Estimates from a network trained on simulations for real and hypothetical materials

Cr1 Hf1 Se4 Zn1 in Imma
functional: ML-HSE06
predicted bandgap energy: 0.00 eV

fcc Ge, isolated N solute atom
functional: ML-r²SCAN
E_sol relative to the pure solute element: 1.83 eV

ML HfSe₂ supported on PtTe
functional: ML-r2SCAN+rVV10
unrelaxed work of separation W_sep: 0.29 J/m^2

BaCuPt in P213, (100) surface
functional: ML-r²SCAN
E_surf: 0.77 J/m^2

a-Te-Ag (33 at.% Ag, balance Te)
functional: ML-r2SCAN with HSE06's shift
remark: a learned potential made the glass; this method failed a lab check
predicted Tauc gap: 0.44 eV

amorphous titanium hafnium strontium oxide (Hf/(Ti+Hf+Sr) = 0.24, Sr/(Ti+Hf+Sr) = 0.06)
functional: ML-r2SCAN+rVV10
remark: a learned potential made the glass
ΔEf: -3.43 eV/atom

MgCO3 in R-3c, S on O's site
functional: ML-HSE06
remark: further charges may be stable
(+/0) charge transition level above the VBM: 1.56 eV

CsHf6O2(SiN2)3F15 in Cm
functional: ML-r2SCANh
remark: without LO-TO splitting
highest optical phonon frequency at Γ: 1099 1/cm

Cs1 H7 N4 O12 S14 in P1̄
functional: ML-r2SCAN+rVV10
effective hole mass: 13.8 m_0

Mg8Bi2Ga in Immm
functional: ML-r²SCAN
ΔEf: -0.11 eV/atom

CH₃CsN₂O in P2₁2₁2₁
functional: ML-r2SCAN, quasi-harmonic to first order
average linear CTE at 300 K (r2SCAN): 28.0 10⁻⁶/K

Cu1 Pt1 Si1 Sn1 in P2₁
functional: ML-r²SCAN
predicted bandgap energy: 0.00 eV